## NaMgCuH4 [P21/m]
ML-HSE06 results
estimated band gap: 3.49 eV

## LuGa3Nb12O36 [Cm]
ML-HSE06 results
estimated band gap: 4.02 eV

## KTi3Mo10S26 [Pm]
ML-HSE06 results
estimated band gap: 0.03 eV

## Zn2InAl2As3Te2 [Imm2]
ML-G0W0 with spin-orbit coupling results
estimated band gap: 1.95 eV